Approximate values from a learned model for known or invented materials (not first-principles results):

crystal & space group & system & functional & remark & result \\
\hline
orthorhombic La₂CuSbS₅ & C222, No. 21 & temperature: 300 K & ML-r²SCAN+rVV10 & - & lattice thermal conductivity κl in the absence of isotopic disorder 1.01 W m-1 K-1 \\
monoclinic LaCaScGaO₅ & Cm, No. 8 & - & ML-HSEsol & - & predicted band gap 3.44 eV \\
crystalline Co3MoN4 on amorphous ZrO2 & - & - & ML-DFT (r2SCAN) & a learned potential made the glass; this method failed a lab check & WF_eff 4.11 eV \\
amorphous Zr84Nb16 oxide & - & - & ML-r²SCAN with HSE06's shift & a learned potential made the glass; this method failed a lab check & predicted Tauc bandgap Eg 4.49 eV \\
CaCN2 & R3c & - & ML-hybrid DFT (HSE06) & - & predicted band gap 5.04 eV \\
monoclinic Cs₁₇Fe₅S₁₆ & Cm, No. 8 & - & ML-r²SCAN+U & - & bulk modulus 17.7 GPa \\
monoclinic In₆Ag₃P₂O₁₁F₅ & P2₁/m, No. 11 & - & ML-r²SCAN and r²SCAN+rVV10 & - & εs 12.5 \\
cubic Li₂Co₂Be₂B₅ & F4̄3m, No. 216 & (311)-oriented surface & ML-DFT (r2SCAN) & - & work function φ 3.90 eV \\
Bi₂Se₃ monolayer in contact with Y(0001) & - & - & ML-r²SCAN+rVV10 with HSE06 band edges & this method failed a lab check & electron injection barrier -0.60 eV \\
GaSe monolayer in contact with NiAl(110) & - & - & ML-r²SCAN+rVV10 & - & Wad (unrelaxed) 0.32 J/m2 \\
Cs2Sr3Te4 & P42/mcm & - & ML-r²SCAN+rVV10 & - & average LTC at 300 K excluding isotope scattering, from r2SCAN Boltzmann transport calculations 0.81 W m-1 K-1 \\
AlP/Ga₀.₅₆₂₅Al₀.₄₃₇₅As heterostructure, (001) orientation, at the in-plane lattice constant of AlP & - & - & ML-HSE06 with spin–orbit coupling & this method failed a lab check & conduction-band offset (Al₀.₄₃₇₅Ga₀.₅₆₂₅As minus AlP) 0.46 eV \\
R-3m Ba3As2O8(0001) on Fd-3m Ge(111) & - & - & ML-r²SCAN+rVV10 with HSE06 band edges & - & valence-band offset (Ba₃As₂O₈ minus Ge) -1.73 eV \\
Bi3GaSb4 & I-42m & (101) surface & an ML model of the study of adsorption in HSE06+D4 (starting from r²SCAN+rVV10's structures) & - & HSE06-D4 adsorption energy of NH₃ -0.67 eV \\
tetragonal TbNiTe & P4/nmm, No. 129 & neutral tellurium vacancy, tellurium-rich environment & ML-r²SCAN+rVV10 & - & energy of formation 3.41 eV \\
tetragonal Cs₂HfI₂Br₄ & I4/mmm, No. 139 & - & ML-r²SCAN+rVV10 & - & effective mass of a hole (m*h) 1.35 m_e \\
monoclinic YIr₂Ni₂ & C2, No. 5 & (021)-oriented surface & ML-RPBE & - & E_ads of OH (RPBE) -1.06 eV \\
orthorhombic La₇Pt₂S₂ & Imm2, No. 44 & - & ML-DFT (r2SCAN) & - & predicted band gap 0.00 eV \\
melt-quenched amorphous 48.1Ta₂O₅·31.1ZrO₂·20.7SiO₂ & - & - & ML-r²SCAN with HSE06's shift & a learned potential made the glass; this method failed a lab check & predicted Tauc bandgap Eg 4.82 eV \\
hexagonal La₃Sb₈Pt₆Au₄ & P6₃mc, No. 186 & - & ML-DFT (r2SCAN) & - & ωp 2.26 eV \\
Cr & Im-3m & dilute Pd solute & ML-DFT (r2SCAN) & - & heat of solution ΔH_sol from the pure element 0.51 eV \\
melt-quenched amorphous Hf₄₁Ge₄₇Sb₁₂ & - & - & ML-r²SCAN with HSE06's shift & a learned potential made the glass; this method failed a lab check & predicted Tauc bandgap Eg 1.97 eV \\
orthorhombic CaY₃Se₄ & Cmmm, No. 65 & (221)-oriented surface & ML-RPBE & - & O adsorption energy (RPBE) -0.99 eV \\
TmHF4 & P21/c & - & ML-r²SCAN+rVV10 & - & εs 8.7 \\
Nb3In on GaN(000-1) & - & - & ML-r²SCAN with HSE06 band edges & this method failed a lab check & electron injection barrier 0.76 eV \\
monoclinic Sc₅TaC₄ & C2/m, No. 12 & - & ML-DFT (r2SCAN) & without LO-TO splitting & highest Γ-point phonon frequency 645 1/cm \\
Au3NbTe4 & P-43m & Hf on Nb's site & ML-hybrid DFT (HSE06) & further charges may be stable & charge-state transition level (0/-1) referenced to the VBM 0.04 eV \\
orthorhombic SInTe & Pnma, No. 62 & (100)-oriented surface, from the bulk band edges & ML-r²SCAN+rVV10 & - & ionization energy 5.42 eV \\
tetragonal ZnScGaS₄ & I4̄, No. 82 & (001)-oriented surface & ML-DFT (r2SCAN) & - & surface energy γ 0.56 J/m2 \\
orthorhombic SiO₂ & C222₁, No. 20 & magnesium dopant on an oxygen site, at the chemical potential limit most favorable to the defect & ML-r²SCAN with HSE06 band edges & further charges may be stable & defect formation energy at mid-gap 3.09 eV \\
orthorhombic K₂LiPO₄ & Cmc2₁, No. 36 & (110)-oriented surface & ML-r²SCAN+rVV10 & - & ionization energy 4.56 eV \\
monoclinic P₂O₅ & P2₁/c, No. 14 & - & ML-r²SCAN+U & - & E_form -2.17 eV per atom \\